# Surrogate-model predictions for real and hypothetical materials

When the junction between potassium metaantimonate and Ba0.5Sr0.5GeO3, pseudomorphic on SrTiO3(001) is calculated with an ML model of a dielectric-dependent hybrid + spin-orbit coupling (remark: this method failed a lab check), the valence band discontinuity ΔEv (positive if higher in KSbO3) is -0.73 eV.
When Se in Mo at 850 K is calculated with ML-r²SCAN, the segregation free energy at grain boundaries (ΔF_seg) is -1.42 eV.
We ran ML-r2SCAN+rVV10 on gold(111) deposited on ZrIr3(100) (remark: this method failed a lab check) and found that its work of separation is 3.73 J/m^2.
When the neutral V_Ba defect in hexagonal Cr12Ba2Si7 in P-6 (Ba-rich) is calculated with ML-r²SCAN, the formation energy is 2.22 eV.
We ran ML-r²SCAN on monoclinic BaCa2VN2(001) surface in Cm and found that its workfunction is 2.66 eV.
When bilayer TaSe3 is calculated with ML-r2SCAN+rVV10 (remark: this method failed a lab check), the work of separation is 0.381 J/m^2.
When the (010) surface of V2B2MoWO12 in Pmn21 is calculated with ML-r2SCAN+U, the surface formation energy is 0.66 J/m^2.
We ran ML-r2SCAN+rVV10 with HSE06 band edges on P-4m2 HgCdTe2(001) [zincblende (100)] on P63mc CdS(11-20) and found that its valence band discontinuity ΔEv (positive if higher in HgCdTe2) is 1.21 eV.
We ran ML-r²SCAN on hexagonal Mg7Ni13 in P-6m2 and found that its bulk elastic modulus is 123 GPa.
We ran ML-r2SCAN+rVV10 with HSE06 band edges on the F_Se defect in tetragonal BeAu2GeSe4 in I-4 (in the growth that favours it most) (remark: further charges may be stable) and found that its defect formation energy E^f for a mid-gap Fermi level is 2.04 eV.
When the (131) surface of Y3Cu7Si4 in C2/m is calculated with ML-r²SCAN, the surface formation energy is 1.41 J/m^2.
We ran ML-r²SCAN on Ga0.77Sc0.23OxNy glass (N/(N+O) = 0.22) (remark: a learned potential made the glass) and found that its per-atom formation energy is -2.13 eV/atom.
We ran ML-r2SCAN+U+rVV10 on monoclinic CsKCoCl4 in P21/m and found that its mh* is 8.8 m₀.
We ran ML-HSE on monoclinic C3H7N3O4S in P21/c and found that its estimated band gap is 5.73 eV.
When the Mg_Y defect in rhombohedral YAl3(BO3)4 in R32 is calculated with ML-r2SCAN with HSE06 band edges (remark: further charges may be stable), the (0/−) acceptor level above the valence band is 1.44 eV.
We ran ML-r2SCAN+rVV10 with HSE06 band edges on iridium triphosphide (110) on a zinc diphosphide (001) substrate and found that its valence band discontinuity ΔEv (positive if higher in IrP3) is 1.55 eV.
When CsZrF5 in P21/c is calculated with ML-PBE0, the ε(0) is 8.5.
When the junction between Al0.125Ga0.875P0.5Sb0.5 and In0.4375Ga0.5625As0.0625P0.9375, pseudomorphic on GaAs(110) is calculated with ML-HSE06 + spin-orbit coupling (remark: this method failed a lab check), the valence band discontinuity ΔEv (positive if higher in Al0.125Ga0.875P0.5Sb0.5) is 0.76 eV.
When Si0.875Ge0.125/In0.9375Al0.0625P on GaAs(110) is calculated with ML-HSE06 + spin-orbit coupling (remark: this method failed a lab check), the valence band discontinuity ΔEv (positive if higher in Si0.875Ge0.125) is 0.24 eV.
We ran ML-r2SCAN+rVV10 with HSE06 band edges on iridium oxide (110)/boron phosphate (100) (remark: this method failed a lab check) and found that its n-type barrier height is 5.11 eV.
When La0.5Bi0.5Sc0.5In0.5O3/SrZr0.75Ti0.25O3 on KNbO3(001) is calculated with an ML model of a dielectric-dependent hybrid + spin-orbit coupling (remark: this method failed a lab check), the conduction band discontinuity ΔEc (positive if higher in SrZr0.75Ti0.25O3) is -0.30 eV.
When beryllium silicon nitride (010) on a zinc oxide (0001)B substrate, lattice match 3 is calculated with ML-r2SCAN+rVV10 with HSE06 band edges, the valence band discontinuity ΔEv (positive if higher in BeSiN2) is 0.45 eV.
We ran ML-HSE on Mn5Ag4Ir5Au6 in P-31m and found that its estimated band gap is 0.00 eV.
We ran ML-r²SCAN on tetragonal Sr2AcSiP3Rh7 in I4mm and found that its estimated band gap is 0.00 eV.
We ran ML-r²SCAN on the Bi impurity in Ti at T = 600 K and found that its segregation free energy at grain boundaries (ΔF_seg) is -0.38 eV.
We ran ML-r²SCAN on La3Pd7Ga2 in I4/mmm and found that its ħω_p is 3.38 eV.
We ran ML-r2SCAN+rVV10 on zinc tin antimonide (101) deposited on potassium tetrachloropalladate(II) (111) (remark: this method failed a lab check) and found that its work of separation is 0.33 J/m^2.
We ran ML-r²SCAN on triclinic Cs2F13 in P-1 and found that its mh* is 12.1 m₀.
When monoclinic VZrAl3 in C2/c is calculated with ML-r²SCAN, the ħω_p is 2.14 eV.
We ran ML-r²SCAN on Ba2Pd9Hg in P-6m2 and found that its estimated band gap is 0.00 eV.
When tetragonal Nb2ZrAl2 in P4/mbm is calculated with ML-r²SCAN, the bulk elastic modulus is 146 GPa.
We ran ML-r²SCAN on the (10-11) surface of Y3SiN2 in P63/mmc and found that its surface formation energy is 1.29 J/m^2.